Rough figures, taken from calculations and perturbed at random

| Formula | Symmetry | System | Method | Remark | Result |
|---|---|---|---|---|---|
| Hf0.5Zr0.5O2 in hafnia's polar orthorhombic form, with Hf and Zr in alternate (001) planes | - | nearest-neighbour pair of a single Ti atom replacing Hf and Al on the Zr sublattice | approximate HSE06 | - | transition level above valence band (0/-1) 1.19 eV |
| α-Al2O3 | R-3c | C occupying one O site next to La substituting for Al | approximate HSE06 | C_O–La_Al(+4) may not be converged; the host may rearrange around C_O–La_Al(+2); the host may rearrange around C_O–La_Al(+4) | +4/+2 level, VBM-referenced 1.83 eV |
| 4H-SiC | - | 1NN complex of N substituting for C with a single P atom replacing C | approximate HSE06 | - | transition level above valence band (+1/0) 2.47 eV |
| HfO2 | Pca21 | oxygen vacancy beside scandium on the hafnium site | approximate HSE06 | - | 0/-1 level, VBM-referenced 3.79 eV |
| wurtzite AlN | - | nearest-neighbour configuration of Li substituting for Al and B occupying one Al site | approximate HSE06 | the host may rearrange around B_Al–Li_Al(+2); the host may rearrange around B_Al–Li_Al(+1) | transition level for +2/+1 relative to the VBM 0.37 eV |
| zinc-blende GaAs | - | Be at a site normally held by Ga and a single H interstitial side by side | approximate HSE06 | at or just beyond a band edge in HSE06 | 0/-2 charge-state transition energy above the VBM 0.68 eV |